Provenance: each value below was estimated by a machine-learned model emulating the named method, and none was calculated or measured. Some random noise has been added.

The ML-hybrid DFT (HSE06) value of the association energy for neutral pair from neutral constituents (energy released on pairing) for La on Si's site next to Se on C's site in 3C-SiC (F-43m) is about 2.37 eV.
Here the binding energy E_b (positive = bound) for neutral defects for Cr on Si's site next to Mo on Si's site in diamond cubic Si (Fd-3m) is given by ML-hybrid DFT (HSE06) as 1.7 eV.
For a single bismuth atom replacing Ge placed at the Tl-on-Ge(001) interface (remark: an idealized interface), the segregation energy (final minus initial energy as the dopant leaves the semiconductor interior for the best interface site) at the ML-DFT (r2SCAN) level of theory is -2.0 eV.
Based on ML-hybrid DFT (HSE06), the binding energy (positive if they attract) (between neutral defects) for the F–Au complex (F_i–Au_C) in diamond (carbon) is estimated at 2.0 eV.
For the interface between Cr(110) and Y2O3(110) (bixbyite type) containing a sheet density of 1.4e15 aluminum atoms per cm² (remark: not checked against measurements), the relaxed work of separation (impurity left on the energetically preferred surface) expected from ML-DFT (r2SCAN) is 1.32 J/m2.
Note on W(110) bonded to Si-terminated CoSi(111) (FeSi type) with carbon at a coverage of 0.86 ML in between (remark: not checked against measurements): relaxed work of adhesion with ML-DFT (r2SCAN) is 2.7 J/m2.
Density functional theory with ML-DFT (r2SCAN) puts the work of separation (relaxed separated slabs minus the joined interface, per unit area, with the impurity on its preferred side) for In(101)/MoN(0001) (δ-MoN type) with nitrogen at an areal density of 11.5 nm^-2 between film and substrate (remark: not checked against measurements) at 0.28 J/m2.
